# Estimates from a network trained on simulations for real and hypothetical materials

Calculations on Hg0.5Cd0.5Te/MgSe0.3125Te0.6875, pseudomorphic on CdTe(001) with ML-HSE06 + SOC (remark: this method failed a lab check) yield a valence band step from MgSe0.3125Te0.6875 to Hg0.5Cd0.5Te of 0.89 eV.
With ML-r2SCAN, we obtain for Ca2AlAsO6 (P2_1/c) a conduction-band effective mass of 0.50 m_e.
With ML-r2SCAN+rVV10 with HSE06 band edges, we obtain for AlGaN2(110) [Pmc2_1] [wurtzite (10-10)] covered by Co2FeGa(111) [Fm-3m], fit 2 (remark: this method failed a lab check) a Schottky barrier height for electrons of 2.01 eV.
Calculations on TaPdRu2 (P2_1/m) with ML-r2SCAN yield a formation energy of -0.26 eV/atom.
With ML-r2SCAN+rVV10, we obtain for Fd-3m ScNi2(111) on Imma Zn2SnO4(100) [spinel (110)] (remark: this method failed a lab check) a work per unit area to separate the interface into two free surfaces of 3.96 J m⁻².
Calculations on InTe(100) [Fm-3m] with a ZrTe2(0001) [P-3m1] overlayer with ML-r2SCAN+rVV10 (remark: this method failed a lab check) yield a work per unit area to separate the interface into two free surfaces of 0.35 J m⁻².
With ML-r2SCAN+rVV10 with HSE06 band edges, we obtain for Pm-3m SrMg(110) on Fm-3m CaO(100) (remark: this method failed a lab check) a Schottky barrier height for electrons of 1.19 eV.
Calculations on R-3 ZnTiO3(0001) on Pnma YScO3(100), fit 2 with ML-r2SCAN+rVV10 with HSE06 band edges yield a valence band step from YScO3 to ZnTiO3 of -0.37 eV.
With ML-r2SCAN, we obtain for the amorphous HfO2/W3Cu interface, interfacial oxygen 2 nm⁻² (remark: a learned potential made the glass) a work of adhesion Wad for rigid separation of 2.88 J m⁻².
With ML-HSE06 + SOC, we obtain for CuMg2GaTe4 (I-42m) a hole eff. mass of 0.74 m_e.
Calculations on MnTiO3 (P2/c) with ML-r2SCAN+U (remark: without LO-TO splitting) yield a highest optical phonon frequency at Γ of 733 1/cm.
With ML-r2SCAN, we obtain for cadmium in copper at 450 K a Gibbs energy of GB segregation of -0.52 eV.
With ML-HSE06, we obtain for a Cu(i) center in Au2(Se2O5)(SeO3)2 (C2/c) (remark: further charges may be stable) a charge-state transition level (0/-1) referenced to the VBM of 2.74 eV.
With an ML model of a dielectric-dependent hybrid + SOC, we obtain for SrHf0.25Ge0.75O3/SrZrO3, pseudomorphic on SrTiO3(001) (remark: this method failed a lab check) a valence band step from SrZrO3 to SrHf0.25Ge0.75O3 of 0.40 eV.
Calculations on Ba4U2O7 (Cmce) with ML-r2SCAN+U yield a hole eff. mass of 3.02 m_e.
With an ML model of a learned potential, we obtain for amorphous Sb81Al19 oxynitride with 28% N a volumetric mass density of 4.93 g/cc.
With ML-r2SCAN+rVV10, we obtain for a neutral V(Rh) center in RhAsSe (P2_13) (Rh-rich regime) a ΔEf of 4.22 eV.
Calculations on SrPt (Cmcm) with ML-r2SCAN yield a compression modulus of 55 GPa.
Calculations on amorphous B:H (56 at.% B and 44 at.% H, density 1.707 g/cm³) with ML-r2SCAN+rVV10 (remark: a learned potential made the glass) yield a Young's modulus of 124 GPa.
With ML-r2SCAN, we obtain for ScZrPdNi (I4/mcm) a bare plasma frequency ωpl of 4.53 eV.
With ML-r2SCAN, we obtain for YBi2TaO7(121) (Imma) a VBM depth below vacuum of 5.66 eV.
Calculations on Sr and Ge on each other's sites in Sr2InGeS5 (Cmc21) (charge: 0) with ML-r2SCAN yield a formation energy of a close antisite pair of 2.03 eV.
Calculations on WSe2 monolayer supported on ZrC(100) with ML-r2SCAN+rVV10 yield a work of adhesion W_adh for rigid separation of 0.49 J m⁻².
Calculations on BaMo4O9(100) (P2/c) (from the bulk band edges) with ML-HSE06 yield a VBM depth below vacuum of 3.88 eV.